Values estimated by a neural network.

When orthorhombic Ti1 V3 W4 in Pmmm is calculated with ML-r²SCAN, the K/μ is 4.67.
When monoclinic Mn(HSO4)2 (manganese(II) hydrogen sulfate) in P21/c is calculated with ML-r2SCAN+U, the density is 2.66 g/cc.